Read every value below as a machine-learned estimate of what the stated method would give, not as a calculation or measurement. Some random noise has been added.

The table lists the ML-DFT (r2SCAN) relaxed work of separation for the Pb(001)/RuSi(110) stack with hydrogen impurities at 1.0e15 cm⁻² between the layers (remark: not checked against measurements) as 0.3 J/m2.
If ML-hybrid DFT (HSE06) is used for diamond cubic Si containing a single manganese interstitial attached to a vacancy whose nearest neighbours include three Be, the resulting attachment energy (one extra neutral interstitial joining a neutral cluster, positive if bound) is 2.56 eV.
For bromine substituting for silicon adjacent to scandium substituting for silicon (BrSi–ScSi) in zinc-blende Si0.5Ge0.5 (an ordered alloy), the binding energy (positive if they attract) (between neutral defects) at the ML-hybrid DFT (HSE06) level of theory is 1.3 eV.
For reference, the ML-hybrid DFT (HSE06) binding energy (energy cost of separating the pair) for neutral defects for the complex formed by a germanium dopant on a zinc site and a bismuth dopant on a tellurium site in zinc-blende ZnTe is 2.1 eV.
The relaxed separation work obtained with ML-DFT (r2SCAN) for the NiAl(110)/TaB(111) junction incorporating 1.3e15 oxygen atoms per square centimetre (remark: not checked against measurements) is 1.3 J/m2.
Applied to the Pt(111)/α-cristobalite-structured SiO$_{2}$(001) junction incorporating an amount of phosphorus equivalent to 0.60 ML (remark: this method failed a lab check: a work of adhesion's change between two substrates), ML-r2SCAN+rVV10 gives the separation energy per unit area (after relaxation, impurity kept on the side that minimizes the energy) as 1.8 J/m2.
For a layer of Re(0001) on a substrate of SnO$_{2}$(101) with 1/3 ML of nitrogen sandwiched between them (remark: not checked against measurements), we find the ML-DFT (r2SCAN) impurity-modified work of separation to be 1.8 J/m2.
